Surrogate-model predictions

monoclinic HfO2 (space group P21/c), complex of Cd replacing a Hf atom and the Hf vacancy by ML-predicted HSE06 (remark: shallow levels aren't counted) => energy of the -4/-6 transition above the valence band top 2.65 eV
monoclinic ZrO2, one N atom in an interstitial position paired with W on the Zr sublattice at nearest-neighbour distance by surrogate HSE06 (remark: shallow levels aren't counted) => thermodynamic charge transition level (-2/-3) from the valence band 4.96 eV
beta-Ga2O3, Sc on Ga's site next to Sr on Ga's site by estimated HSE06 (remark: shallow levels aren't counted) => energy of the 0/-1 transition above the valence band top 0.93 eV
sapphire (Al2O3), H atom at an interstitial site beside Cd replacing an Al atom by surrogate HSE06 => fixed-charge binding energy for Cd_Al(-1) + H_i(-1) → Cd_Al–H_i(-2) -0.1 eV
quartz-type GeO2, Ca on Ge's site next to Mg on Ge's site by ML-predicted HSE06 (remark: shallow levels aren't counted) => ε(0/-1) − E_V 2.74 eV
α-quartz SiO2, Sr_Si-O_i complex by ML-predicted HSE06 (remark: shallow levels aren't counted) => thermodynamic charge transition level (-1/-2) from the valence band 4.3 eV
4H-SiC, Ag replacing a Si atom next to Zn on the C site by ML-HSE06 => binding energy (positive if they attract) (between neutral defects) 2.26 eV
silicon, substitutional P on the Si site paired with an extra Cr atom between lattice sites at nearest-neighbour distance by ML-predicted HSE06 (remark: shallow levels aren't counted) => energy of the +2/+1 transition above the valence band top 0.57 eV
germanium, nearest-neighbor pair of interstitial fluorine and interstitial chromium by ML-HSE06 (remark: shallow levels aren't counted) => transition level above valence band (+1/0) 0.39 eV
cubic GaP, I on P's site next to W on Ga's site by surrogate HSE06 => neutral complex dissociation energy 1.25 eV
zinc-blende GaAs (space group F-43m), Be_Ga substitutional defect paired with the H interstitial at nearest-neighbour distance by surrogate HSE06 => binding energy for E_F pinned at the valence band's top 0.74 eV
wurtzite AlN, nearest-neighbour configuration of the Al monovacancy and a vacant Al site by estimated HSE06 => binding energy of the complex formed via v_Al(0) + v_Al(+1) → v_Al–v_Al(+1) 0.83 eV